amorphous As39Si21S22Nb18 by ML-DFT (r2SCAN) (remark: a learned potential made the glass) -> DC dielectric constant 14
junction between In0.5Al0.0625Ga0.4375As and InxAl1−xAs (x = 0.625), pseudomorphic on InAs0.625P0.375(001) by ML-HSE06 with spin–orbit coupling (remark: this method failed a lab check) -> valence band offset (In0.5Al0.0625Ga0.4375As relative to In0.625Al0.375As) 0.2 eV
tetragonal NbP (001)/monoclinic HfO2 (10-1) contact by ML-r2SCAN+rVV10 with HSE06 band edges (remark: this method failed a lab check) -> Schottky barrier Φn 1.5 eV
monoclinic Sr2B2O5 (001)/trigonal SiO2 (10-10) heterojunction by ML-r2SCAN+rVV10 with HSE06 band edges -> valence band offset (Sr2B2O5 relative to SiO2) 1.4 eV
calcium hafnium fluoride Ca5Hf3F22 in P21212, (001) face by ML-DFT (r2SCAN) -> VBM depth below vacuum 8.7 eV
BiLaAsO6 in P2 by ML-r2SCAN+rVV10 -> formation energy from the elements -2.1 eV atom⁻¹
W6IrGe in Pm-3, (111) surface by ML-DFT (r2SCAN) -> surface energy σ 3.0 J m⁻²
ordered Y3Hf0.5Ti1.5TaO11 in P-3m1 by ML-DFT (r2SCAN) -> hole effective mass mp* 2.0 m_e
crystalline Al3Pd deposited on a-HfO2 by ML-DFT (r2SCAN) (remark: a learned potential made the glass; this method failed a lab check) -> EWF 3.5 eV
glassy Si0.94B0.06OxNy (N/(N+O) = 0.85) by ML-DFT (r2SCAN) (remark: a learned potential made the glass) -> DC dielectric constant 8
junction between NaSbO3 and AgTaxNb1−xO3 (x = 0.25), pseudomorphic on SrTiO3(001) by an ML model of a dielectric-dependent hybrid with spin–orbit coupling (remark: this method failed a lab check) -> conduction band offset (AgTa0.25Nb0.75O3 relative to NaSbO3) 0.6 eV
Cr-Co-Ga compound CrCo6Ga5 in Cmmm by ML-r2SCAN, quasi-harmonic to first order -> direction-averaged linear expansion coefficient αL(300 K) computed with the r2SCAN functional 12 ppm/°C
amorphous Si63Y33Mg4 oxide by an ML model of a learned potential -> density 3.3 g/cm³
SrTeS2 in P-421m by ML-hybrid DFT (HSE06) -> estimated energy gap 2.0 eV
junction between AlAs1−xPx (x = 0.5) and InxAl1−xP (x = 0.9375), pseudomorphic on ZnS(110) by ML-HSE06 with spin–orbit coupling (remark: this method failed a lab check) -> valence band offset (AlAs0.5P0.5 relative to In0.9375Al0.0625P) -0.6 eV
yttrium cadmium fluoride Y7CdF23 in Pm by ML-DFT (r2SCAN) (remark: without LO-TO splitting) -> ω_max(Γ) 513 cm^-1